ML-r2SCAN meta-GGA predicts that NdNi5B2 (Immm) has a spectral reflectance R(λ) at 650 nm of 64 %.
ML-r2SCAN shifted to the HSE06 gap gives Cu2FeSnS4 (I-42m) a refractive index n in the crystallographic c direction at λ = 589 nm of 3.5.